Please note that all values here are machine-learned estimates of the indicated method's results, not actual calculations or measurements. Some random noise has been added.

At the surrogate r²SCAN level, the interface segregation energy for lithium at an interstitial site at the PdSi/Si(110) interface (remark: an idealized interface) is -0.7 eV.
With surrogate r²SCAN, the bulk-to-interface segregation energy for vanadium at an interstitial site at the buried interface of LaC₂-covered Si(001) (remark: an idealized interface) is about -1.51 eV.
For the interface segregation energy (referenced to the dopant inside the semiconductor, negative if the best interface site attracts it) of one boron atom in an interstitial position sitting between the Zn film and the Si(110) surface (remark: an idealized interface), surrogate r²SCAN yields -3.0 eV.
Note that the surrogate r²SCAN segregation energy (negative when the best interface site is more stable than a site inside the semiconductor) for carbon at an interstitial site at the interface that Si(110) forms with RhSi (remark: an idealized interface) is -2.7 eV.
For the interface segregation energy (referenced to the dopant inside the semiconductor, negative if the best interface site attracts it) of the Mo/Ge(001) heterointerface hosting an interstitial chromium atom (remark: an idealized interface), surrogate r²SCAN yields -1.9 eV.
For an extra cobalt atom between lattice sites at the boundary between Si(001) and a film of ZrGe₂ (remark: an idealized interface), the segregation energy (negative when the best interface site is more stable than a site inside the semiconductor) expected from surrogate r²SCAN is -2.0 eV.
In this work, the dopant segregation energy (positive if the dopant prefers the semiconductor interior to every interface site) for an interface between amorphous Si₀.₇Ge₀.₃O₂ and Si(001) containing a single zirconium interstitial (remark: an idealized interface; a learned potential made the glass) at the surrogate r²SCAN level is -2.5 eV.
